# Predictions of a model fitted to DFT for real and hypothetical materials

Formula, Symmetry, Functional, Estimated band gap [eV]
CoAl3O6, "P2, #3", ML-DD-r2SCANH with spin-orbit coupling, 5.01
AgNiSe4, "C2/m, #12", ML-HSE06, 0.00
Cu2NiGaS4, "I-4, #82", ML-HSE06, 0.47
K14Y10TlCdIn5S31, C2, ML-HSE06, 2.81
AsPO5, "P2_1/m, #11", ML-HSE06, 4.29
Ca6GaSn2N3, "C2/m, #12", ML-HSE06, 0.00
CaLi2SnS4, I-42m, ML-HSE06, 3.73
SrCa2(AsO4)2, R-3, ML-QSGW, 8.70